compound, symmetry, method, reflectance at a wavelength of 450 nm [%]
ZrNbGeC, "P-6m2, #187", ML-r2SCAN meta-GGA, 48.0
La4As3Se, "I4/mmm, #139", ML-r2SCAN meta-GGA, 30.5
Zr3InCo3Cu2, "P63/mmc, #194", ML-r2SCAN meta-GGA, 55.4
Sc2Pt2SnBe3, "Cm, #8", ML-r2SCAN meta-GGA, 46.5
Au2Rh, "I4/mmm, #139", ML-r2SCAN meta-GGA, 60.0
Sc2MnO, "Pmmn, #59", ML-r2SCAN meta-GGA, 41.0
Y2ZnGa6Ir, "I4/mmm, #139", ML-r2SCAN meta-GGA, 56.5
Mn2CrMoIr5W, I-4, ML-r2SCAN meta-GGA, 62.1